Estimated by a model fitted to DFT

ML-predicted HSE06 run on wurtzite BeO, Re_Be-S_O pair (remark: shallow levels aren't counted) finished: transition level above valence band (-2/-3) = 8.86 eV
estimated HSE06 run on c-Si, C-on-Si substitution in the first coordination shell of the P_Si substitutional defect (remark: shallow levels aren't counted) finished: thermodynamic charge transition level (+1/0) from the valence band = 0.66 eV
surrogate HSE06 run on α-Al2O3, silver replacing an aluminum atom paired with a boron atom occupying an aluminum site (remark: shallow levels aren't counted) finished: transition level above valence band (-1/-2) = 2.44 eV
ML-predicted HSE06 run on hexagonal GaN, Na_Ga-F_i complex (remark: shallow levels aren't counted) finished: transition level above valence band (+1/0) = 0.41 eV
ML-estimated HSE06 run on 4H-SiC, Ge on Si's site next to interstitial Cr (remark: shallow levels aren't counted) finished: +1/0 ionization level above the VBM = 2.43 eV
ML-HSE06 run on monoclinic HfO2, Cu on Hf's site next to La on Hf's site (remark: shallow levels aren't counted) finished: -1/-2 level relative to the VBM = 1.51 eV
surrogate HSE06 run on tetragonal GeO2, substitutional Ti on the Ge site and Zn occupying one Ge site on neighbouring sites (remark: shallow levels aren't counted) finished: transition level above valence band (0/-1) = 0.85 eV
ML-estimated HSE06 run on α-quartz SiO2, Sr occupying one Si site adjacent to Ge on the Si sublattice (remark: shallow levels aren't counted) finished: ε(-1/-2) referenced to the valence band edge = 3.34 eV